Estimated by a model fitted to DFT

Formula; Space group; Case; Functional; Result
α-quartz SiO2; -; nearest-neighbour configuration of one Be atom in an interstitial position and the K interstitial; ML-predicted HSE06; equilibrium binding energy at the conduction band's bottom 0.64 eV
Ga2O3; C2/m; vacancy-mediated Cu diffusion, β-phase, on Ga's site, paired with a vacancy of Ga, charge -5; ML-r2SCAN; activation energy for migration 1.83 eV